# Values estimated by a neural network for possibly hypothetical materials

Nb12Ti3O8 in P63/mcm, neutral Ti vacancy, Ti-rich by ML-r2SCAN → formation energy 2.72 eV
Ba2TiSi2Se8 in P4bm, neutral Ba vacancy, Ba-rich by ML-r2SCAN → formation energy 7.03 eV
orthorhombic FePd2B in #62, neutral point defect V_B, μ_B at the B-rich limit by ML-r2SCAN → formation energy 0.49 eV
Zr5VN6 in C2/m, neutral N vacancy, N-rich by ML-r2SCAN → formation energy 3.48 eV
cubic ZnW2O4 in #227, neutral point defect V_Zn, μ_Zn at the Zn-rich limit by ML-r2SCAN+U → formation energy 2.00 eV
trigonal Ba3NiSb2O9 in #164, neutral point defect V_O, μ_O at the O-rich limit by ML-r2SCAN → formation energy 3.26 eV
K11Bi5O12 in P1, neutral O vacancy, O-rich by ML-r2SCAN → formation energy 2.55 eV
monoclinic Mg3SiIr2O9 in #6, neutral point defect V_O, μ_O at the O-rich limit by ML-r2SCAN → formation energy 3.40 eV
orthorhombic TiNb4B6 in #65, neutral point defect V_Nb, μ_Nb at the Nb-rich limit by ML-r2SCAN → formation energy 4.29 eV
MgMnN2 in I-42d, neutral N vacancy, N-rich by ML-r2SCAN → formation energy 1.39 eV
Au14ZnIn in P4/mmm, neutral Zn vacancy, Zn-rich by ML-r2SCAN+rVV10 → formation energy 0.80 eV
monoclinic SnSiS3 in #11, neutral point defect V_S, μ_S at the S-rich limit by ML-r2SCAN+rVV10 → formation energy 2.14 eV
orthorhombic Ca7CoPt24O48 in #65, neutral point defect V_O, μ_O at the O-rich limit by ML-r2SCAN+U → formation energy 2.48 eV
Ti2Ta3Pt3 in Pmmm, neutral Ta vacancy, Ta-rich by ML-r2SCAN → formation energy 2.24 eV
monoclinic BiCo2NiO4 in #12, neutral point defect V_O, μ_O at the O-rich limit by ML-r2SCAN+U → formation energy 3.48 eV
monoclinic Ba2IrIn in #8, neutral point defect V_Ir, μ_Ir at the Ir-rich limit by ML-r2SCAN → formation energy 0.67 eV